Estimates from a network trained on simulations for known or invented materials (not first-principles results):

film of rhombohedral NaTmS2(0001) on orthorhombic GeSe(001) | ML-r2SCAN+rVV10 with HSE06 band edges (remark: 4f levels left out) | valence-band edge of NaTmS2 above that of GeSe -0.07 eV
monolayer SnSe2 on Au(111) | ML-r2SCAN+rVV10 with HSE06 band edges (remark: this method failed a lab check) | Schottky barrier height for electrons 0.04 eV